Machine-learning estimates, not calculations

HfZrO4 [Pc], O on Zr's site next to S on O's site, an ordered alloy by ML-predicted HSE06 (remark: shallow levels aren't counted) → (0/-1) level measured from the valence band maximum 3.2 eV
corundum (Al2O3), tantalum in place of one aluminum atom next to a V_O vacancy by estimated HSE06 (remark: shallow levels aren't counted) → transition level for +1/0 relative to the VBM 5.57 eV
diamond, complex of the O_i defect and the Mg-on-C substitution at nearest-neighbour separation by ML-HSE06 (remark: shallow levels aren't counted) → (+1/0) level measured from the valence band maximum 1.21 eV
diamond cubic Si [Fd-3m], S on Si's site next to interstitial vanadium (V, which isn't a vacancy) by estimated HSE06 hybrid DFT (remark: shallow levels aren't counted) → (2+/+) charge transition level above the VBM 0.04 eV
zinc-blende GaP [F-43m], vacant P site and Be at a site normally held by Ga on neighbouring sites by ML-predicted HSE06 (remark: shallow levels aren't counted) → +2/0 ionization level above the VBM 0.48 eV
2H-WSe2, W on Se's site next to a vacancy of Se by estimated HSE06 (remark: shallow levels aren't counted) → transition level above valence band (0/-1) 1.02 eV
rutile SnO2 [P42/mnm], Mn substituting for Sn immediately neighbouring Al occupying one Sn site by ML-predicted HSE06 (remark: shallow levels aren't counted) → +1/0 level relative to the VBM 0.78 eV
bulk 2H-WS2, carbon atom occupying a sulfur site next to sodium at a tungsten site by ML-predicted HSE06 (remark: shallow levels aren't counted) → (-1/-2) level measured from the valence band maximum 0.99 eV
alpha-quartz SiO2 [P3221], one Cu atom in place of a host Si atom and Ga at a site normally held by Si on neighbouring sites by estimated HSE06 (remark: shallow levels aren't counted) → +1/0 level, VBM-referenced 0.24 eV
cubic BAs [F-43m], nearest-neighbour pair of Li on the B sublattice and substitutional Ge on the B site by surrogate HSE06 (remark: shallow levels aren't counted) → +1/0 level, VBM-referenced 0.21 eV
4H-SiC [P63mc], interstitial F next to interstitial N by ML-predicted HSE06 (remark: shallow levels aren't counted) → -1/-2 level relative to the VBM 2.37 eV
InGaZnO4 [P2/m], substitutional Zn on the In site as a nearest neighbour of Ge on the In sublattice, an ordered alloy by estimated HSE06 (remark: shallow levels aren't counted) → position of the +1/0 level above the VBM 0.37 eV